Approximate values: calculated results with some random noise added.

Approximate r2SCAN with HSE06 band edges puts the p-type SBH for AuGa2 on top of InP(110) (remark: this method failed a lab check: a barrier's change between two contacts on one III–V crystal; this method failed a lab check: a barrier's change between two nitrides or other such compounds on Si or Ge) at 1.18 eV.
At the approximate HSE level, the double donor level (2+/+) above Ev for Cl on O's site next to Nb on Zr's site in monoclinic ZrO2 (P21/c) is 3.30 eV.
Our approximate r²SCAN estimate of the upper bound to the energy barrier for migration in three dimensions for Be diffusing interstitially in tetragonal SnO (q = +2) is 2.09 eV.
The approximate r²SCAN value of the binding energy Eb (Re_{W}^{0} + v_{W}^{2-} -> (Re_{W}–v_{W})^{2-}, positive if bound) for Re on W's site next to a vacancy of W in 2H-WS2 (P63/mmc) (remark: the donor level of Re_W is probably too deep) is about 1.13 eV.
Method: approximate HSE; property: segregation energy from bulk Si; structure: Ge on (110) Si with Se substitution for either Ge or Si at the interface (areal density 1.59 × 10¹⁴ cm⁻²); value: about -0.2 eV.
Approximate HSE06 with spin–orbit coupling | InP0.9375Sb0.0625/AlP0.3125Sb0.6875, pseudomorphic on InP0.9375Sb0.0625(110) | conduction band offset Ec(AlP0.3125Sb0.6875) − Ec(InP0.9375Sb0.0625) | 0.90 eV
The approximate PBE0 result for the binding energy Eb (v_{Al}^{3-} + H_{i}^{-} -> (v_{Al}–H_{i})^{4-}, positive if bound) of the (H_{i}–v_{Al}) defect complex in theta-Al2O3 (remark: v_Al–H_i(-4) may not be converged; v_Al(-3) may not be converged) is -0.58 eV.
This section concerns K in Au at 650 K, whose free energy change per solute atom on segregation from the bulk to grain boundaries in approximate r²SCAN is about -0.85 eV.
The value we adopt for the approximate r²SCAN upper bound to the energy barrier for migration in three dimensions of diffusion of Ga-site Ca via Ga vacancies in β-Ga2O3 (q = -4) (remark: The guest and the vacancy have formal charges of one sign, so they may repel, and be kept together only by the definition; In r2SCAN a form with the empty site further from the guest, or the host further rearranged, lies up to 0.5 eV below the lowest compact form; The r2SCAN search in 90 sites also met a path whose top is at only about 1.8 eV) is about 2.28 eV.
With the approximate r2SCAN+rVV10 with HSE06 band edges functional, the conduction band offset Ec(Zn3Mo2O9) − Ec(SrZrN2) for SrZrN2(10-14) with a Zn3Mo2O9(101) overlayer works out to 0.18 eV.
Here the electron barrier height shift for S for Ge in plane 5 (site 6, with 1 Ge and 3 Si as neighbours) at a contact of amorphous Ti0.50(Si,Ge)0.50 on Si0.5Ge0.5, wide sample 3 is given by approximate HSE06 with spin–orbit coupling as -0.82 eV.
In the case of Rb2P3(011) with an InPS4(100) overlayer, the conduction band offset Ec(InPS4) − Ec(Rb2P3) from approximate r2SCAN+rVV10 with HSE06 band edges is about 0.0 eV.
According to approximate r2SCAN with HSE06 band edges, the p-type SBH for Ti3Pt5 on top of ZnO(000-1) (remark: this method failed its lab check) equals about 2.77 eV.
Approximate r²SCAN puts the upper bound to the energy barrier for migration in three dimensions for In migration by the interstitial mechanism in LiTaO3 (R3c, rhombohedral, charge +3) at about 4.66 eV.
